Output of a DFT surrogate for known or invented materials (not first-principles results).

ML-r2SCAN meta-GGA run on ZrTi₂SnAs (zirconium titanium tin arsenide) in Cmcm finished: electrical resistivity at 300 K = 50 μΩ-cm
ML-RPBE run on intermetallic Th₂Cu₂Ir in Cmmm, (010) surface finished: DFT-RPBE CO adsorption energy = -1.47 eV
ML-DD-r²SCANH with spin-orbit coupling run on C₁₆H₁₂BrN₃S in P1̄ finished: estimated E_g = 4.44 eV
ML-HSE06 hybrid DFT run on CsNa₃Lu₂O₅ (cesium sodium lutetium oxide) in Cmcm (remark: without LO-TO splitting) finished: top zone-centre optical mode = 611 cm^-1
ML-r²SCAN, quasi-harmonic to first order run on NaRaBi in P-62m finished: r²SCAN orientation-averaged coefficient of linear thermal expansion at 300 K = 21.2 10⁻⁶/K
ML-r²SCAN+rVV10 run on K₂HfAs₂ (potassium hafnium arsenide) in Ibam, at a temperature of 300 K finished: isotopically pure lattice thermal conductivity = 1.29 W m⁻¹ K⁻¹
ML-r²SCAN+rVV10 run on amorphous Ga72Hf28 oxide (remark: a learned potential made the glass) finished: ΔE_form = -2.53 eV per atom
ML-r²SCAN+D3 run on a-As₀.₃₆Sb₀.₂₉Se₀.₃₅ (remark: a learned potential made the glass) finished: estimated electronic band gap ignoring tail states = 1.28 eV
ML-r²SCAN+rVV10 run on a-Ga₀.₁₅Ge₀.₂Sb₀.₁₇S₀.₄₈ (remark: a learned potential made the glass) finished: mass density (ρ) = 4.05 g/cm3
ML-r2SCAN meta-GGA run on Sr6OP5 in R-3m finished: electrical resistivity at 300 K = 124 μΩ-cm
ML-r²SCAN+rVV10 run on K₃Ti₅Te₃Au₈S₄ in R3m finished: B_0 = 61 GPa
ML-r2SCAN meta-GGA run on intermetallic Y₄Mg₃Cu in P4/mmm, (103) surface finished: N adsorption energy (r2SCAN) = -2.77 eV